These calculated values have been blurred a little, so none is exact

When interstitial carbon diffusion in θ-aluminum oxide (q = -2) is calculated with approximate DFT-r2SCAN, the [0 1 0] migration barrier is 1.45 eV.

We ran approximate DFT-r2SCAN on interstitial germanium diffusion in ordered crystalline IGZO (q = +2) and found that its [0 1 0] migration barrier is 1.58 eV.

When interstitial boron diffusion in orthorhombic disilicon dinitride oxide (q = -1) is calculated with approximate DFT-r2SCAN, the energy barrier for migration within the (0 0 1) plane is 3.07 eV.

When carbon-vacancy-assisted migration of carbon-site germanium in diamond-cubic carbon (q = -2) is calculated with approximate DFT-r2SCAN, the E_mig for 3D diffusion is 8.5 eV.

We ran approximate DFT-r2SCAN on copper-vacancy-assisted migration of copper-site gold in copper (Cu) and found that its E_mig for 3D diffusion is 1.09 eV.

When interstitial oxygen diffusion in molybdenum (Mo) is calculated with approximate DFT-r2SCAN, the E_mig for 3D diffusion is 0.17 eV.

We ran approximate DFT-r2SCAN on Ga migration by the interstitial mechanism in GeO2 [P3121] (α-quartz, charge +3) and found that its [0 0 1] migration barrier is 0.24 eV.

We ran approximate DFT-HSE06 on interstitial indium diffusion in 3C-silicon carbide (q = +3) and found that its E_mig for 3D diffusion is 3.6 eV.